Surrogate-model predictions

| Crystal | Theory | Remark | Result |
|---|---|---|---|
| trigonal Ag2F(01-11) on top of B32 LiGa(110) | ML-estimated r2SCAN+rVV10 | - | ideal work of separation (W_sep) 2.15 J m-2 |
| interface between Hf(0001) and Mo2N(001) (anti-anatase type) | ML-estimated r2SCAN+rVV10 | this method has passed no lab check, and failed one on pairs that react | separation work 4.36 J m-2 |
| P4/mmm MnGa(001) on I41/a BaWO4(001) | ML-estimated r2SCAN+rVV10 | this method failed a lab check: work of separation | ideal work of separation (W_sep) 1.04 J m-2 |
| hexagonal FeSn(20-21) on top of cubic LuMg(110) | ML-estimated r2SCAN+rVV10 | - | ideal work of separation (W_sep) 2.28 J m-2 |
| body-centered cubic V(110) on top of B1 LiF(100) | ML-estimated r2SCAN+rVV10 | this method failed a lab check: work of separation | ideal work of separation (W_sep) 0.35 J m-2 |
| hexagonal CuS(0001) on top of rhombohedral AlF3(0001) | ML-estimated r2SCAN+rVV10 | this method failed a lab check: work of separation | ideal work of separation (W_sep) 0.57 J m-2 |
| B2 SmRh(110) on top of rhombohedral Ca2AsI(10-14) | ML-estimated r2SCAN+rVV10 | this method failed a lab check: work of separation | ideal work of separation (W_sep) 1.08 J m-2 |
| hexagonal TaS2(0001) on top of tetragonal ZrSiSe(001) | ML-estimated r2SCAN+rVV10 | - | ideal work of separation (W_sep) 0.3 J m-2 |
| A15 Nb3Au(100) on top of orthorhombic Ca3VN3(100) | ML-estimated r2SCAN+rVV10 | this method failed a lab check: work of separation | ideal work of separation (W_sep) 1.46 J m-2 |
| A15 Cr3Si(110) on top of hexagonal Ti2InN(10-10) | ML-estimated r2SCAN+rVV10 | - | ideal work of separation (W_sep) 3.5 J m-2 |
| trigonal CaMg2Sb2(0001) on top of rhombohedral Al2O3(01-12) | ML-estimated r2SCAN+rVV10 | - | ideal work of separation (W_sep) 0.94 J m-2 |
| A15 Nb3Au(110) on top of 3C-Ag(100) | ML-estimated r2SCAN+rVV10 | - | ideal work of separation (W_sep) 2.95 J m-2 |
| Mn5Si3-type Y5Si3(10-10) on top of cubic YN(100) | ML-estimated r2SCAN+rVV10 | this method failed a lab check: work of separation | ideal work of separation (W_sep) 1.56 J m-2 |
| orthorhombic RuB2(001) on top of orthorhombic PtSi(011) | ML-estimated r2SCAN+rVV10 | - | ideal work of separation (W_sep) 3.11 J m-2 |
| Im-3m Cr(111) on P63/mmc Ti2AlC(0001) | ML-estimated r2SCAN+rVV10 | - | ideal work of separation (W_sep) 3.54 J m-2 |
| body-centered cubic Mo(111) on top of cubic Cu3Au(111) | ML-estimated r2SCAN+rVV10 | - | ideal work of separation (W_sep) 3.39 J m-2 |
| orthorhombic Ag3Sn(100) on top of tetragonal AlInAs2(100) [zincblende (110)] | ML-estimated r2SCAN+rVV10 | this method failed a lab check: work of separation | ideal work of separation (W_sep) 1.01 J m-2 |
| hexagonal Tb(10-10) on top of tetragonal LaOCl(001) | ML-estimated r2SCAN+rVV10 | this method failed a lab check: work of separation | ideal work of separation (W_sep) 0.54 J m-2 |
| P63/mmc La(0001) on I-42d CuBSe2(110) | ML-estimated r2SCAN+rVV10 | this method failed a lab check: work of separation | ideal work of separation (W_sep) 1.71 J m-2 |
| rhombohedral SmSI(0001) on top of rhombohedral Al4C3(0001) | ML-estimated r2SCAN+rVV10 | - | ideal work of separation (W_sep) 0.26 J m-2 |
| D03 LaMg3(100) on top of ζ-Fe2N-type V2C(110) | ML-estimated r2SCAN+rVV10 | - | ideal work of separation (W_sep) 2.7 J m-2 |
| Pnma BiCuS2(001) on P4/nmm LaSF(001) | ML-estimated r2SCAN+rVV10 | - | ideal work of separation (W_sep) 0.5 J m-2 |
| orthorhombic Hf3AlN(001) on top of tetragonal Ga2AsP(100) [zincblende (110)] | ML-estimated r2SCAN+rVV10 | this method failed a lab check: work of separation | ideal work of separation (W_sep) 2.05 J m-2 |
| hexagonal Cr2AlC(10-10) on top of NaCl-type LiI(100) | ML-estimated r2SCAN+rVV10 | this method failed a lab check: work of separation | ideal work of separation (W_sep) 0.32 J m-2 |
| hexagonal NbAu2(10-10) on top of rhombohedral KErS2(10-14) | ML-estimated r2SCAN+rVV10 | this method failed a lab check: work of separation | ideal work of separation (W_sep) 1.65 J m-2 |
| D019 Ti3Al(10-10) on top of γ-Ni(111) | ML-estimated r2SCAN+rVV10 | - | ideal work of separation (W_sep) 4.71 J m-2 |
| rhombohedral ScAlCO(01-12) on top of γ-Ca2GeO4(100) | ML-estimated r2SCAN+rVV10 | - | ideal work of separation (W_sep) 1.06 J m-2 |
| body-centered cubic W(110) on top of tetragonal BaAl2Te4(100) | ML-estimated r2SCAN+rVV10 | this method failed a lab check: work of separation | ideal work of separation (W_sep) 1.79 J m-2 |
| tetragonal Fe2B(001) on top of tetragonal Nb3Si(100) | ML-estimated r2SCAN+rVV10 | - | ideal work of separation (W_sep) 4.56 J m-2 |
| β-Co(111) on top of rutile-type RuO2(100) | ML-estimated r2SCAN+rVV10 | - | ideal work of separation (W_sep) 3.08 J m-2 |
| cubic VH2(111) on top of cubic C(111) | ML-estimated r2SCAN+rVV10 | this method failed a lab check: work of separation | ideal work of separation (W_sep) 4.05 J m-2 |
| hexagonal YSi2(10-11) on top of orthorhombic BaZnF4(110) | ML-estimated r2SCAN+rVV10 | this method failed a lab check: work of separation | ideal work of separation (W_sep) 0.97 J m-2 |